# Approximate values from a learned model for known or invented materials

[ML-r²SCAN] AgCFe in Pnma, #62: largest atom-resolved magnetic moment = 2.4 μB
[ML-r²SCAN] Ba₂ClN₂ in C2/c, #15: vibrational Helmholtz free energy at 200 K = 23 meV per atom
[ML-r²SCAN] CuMnPd₆ in Cc, #9: bulk modulus under hydrostatic loading = 168 GPa
[ML-r²SCAN] La₃O₉Re₂ in P-1, #2: E_g (r2SCAN, no SOC) = 0.5 eV